ML-HSE06 + spin-orbit coupling gives the AlGaP (Al fraction 0.8125)/ZnS0.25Se0.625Te0.125 heterojunction, coherently strained to (001)-oriented GaAs (remark: this method failed a lab check) a hole barrier from the first layer into the second of 0.00 eV.
ML-HSE06 + spin-orbit coupling gives the InAsP (P fraction 0.25)/In0.625Al0.375As0.375Sb0.625 heterojunction, coherently strained to (001)-oriented GaSb (remark: this method failed a lab check) a hole barrier from the first layer into the second of -0.41 eV.
ML-HSE06 + spin-orbit coupling predicts that Si0.09375Ge0.90625/In0.125Al0.3125Ga0.5625P on GaAs(001) (remark: this method failed a lab check) has a hole barrier from the first layer into the second of 1.04 eV.
ML-HSE06 + spin-orbit coupling predicts that the SiGe (Ge fraction 0.59375)/GaSb heterojunction, coherently strained to (001)-oriented Si (remark: this method failed a lab check) has a hole barrier from the first layer into the second of -0.87 eV.
ML-HSE06 + spin-orbit coupling predicts that the MgSe/In0.25Al0.625Ga0.125Sb heterojunction, coherently strained to (110)-oriented GaSb (remark: this method failed a lab check) has a hole barrier from the first layer into the second of -2.34 eV.
ML-HSE06 + spin-orbit coupling gives the ZnCdSe (Zn fraction 0.4375)/AlAsSb (Sb fraction 0.375) heterojunction, coherently strained to (001)-oriented In0.625Al0.375As (remark: this method failed a lab check) a hole barrier from the first layer into the second of -0.92 eV.
ML-HSE06 + spin-orbit coupling gives the HgMgS (Hg fraction 0.0625)/In0.5Al0.1875Ga0.3125P heterojunction, coherently strained to (110)-oriented GaAs (remark: this method failed a lab check) a hole barrier from the first layer into the second of -1.76 eV.
ML-HSE06 + spin-orbit coupling gives the In0.125Al0.5Ga0.375As/AlGaAs (Al fraction 0.9375) heterojunction, coherently strained to (110)-oriented AlP (remark: this method failed a lab check) a hole barrier from the first layer into the second of 0.37 eV.
ML-HSE06 + spin-orbit coupling gives the AlGaAs (Al fraction 0.4375)/Si0.875Ge0.0625Sn0.0625 heterojunction, coherently strained to (001)-oriented GaAs0.75P0.25 (remark: this method failed a lab check) a hole barrier from the first layer into the second of -0.19 eV.
ML-HSE06 + spin-orbit coupling predicts that In0.4375Ga0.5625As/In0.8125Al0.1875As on GaAs(001) (remark: this method failed a lab check) has a hole barrier from the first layer into the second of -0.02 eV.
ML-HSE06 + spin-orbit coupling predicts that In0.5Ga0.5As0.5Sb0.5/GaP0.1875Sb0.8125 on InAs(001) (remark: this method failed a lab check) has a hole barrier from the first layer into the second of -0.18 eV.
ML-HSE06 + spin-orbit coupling gives the In0.25Ga0.75As0.125P0.875/AlP heterojunction, coherently strained to (001)-oriented GaAs0.3125P0.6875 (remark: this method failed a lab check) a hole barrier from the first layer into the second of 0.74 eV.
ML-HSE06 + spin-orbit coupling gives the ZnMgS (Zn fraction 0.25)/ZnSSe (Se fraction 0.5625) heterojunction, coherently strained to (110)-oriented GaSb (remark: this method failed a lab check) a hole barrier from the first layer into the second of -1.00 eV.
ML-HSE06 + spin-orbit coupling gives the CdSe/AlAsP (P fraction 0.4375) heterojunction, coherently strained to (110)-oriented In0.875Al0.125As (remark: this method failed a lab check) a hole barrier from the first layer into the second of -0.50 eV.
ML-HSE06 + spin-orbit coupling predicts that the In0.1875Al0.8125As0.0625Sb0.9375/InAs heterojunction, coherently strained to (001)-oriented GaSb (remark: this method failed a lab check) has a hole barrier from the first layer into the second of 0.31 eV.
ML-HSE06 + spin-orbit coupling predicts that the In0.75Al0.0625Ga0.1875As0.6875P0.3125/InGaP (In fraction 0.875) heterojunction, coherently strained to (001)-oriented In0.25Al0.75As (remark: this method failed a lab check) has a hole barrier from the first layer into the second of 0.38 eV.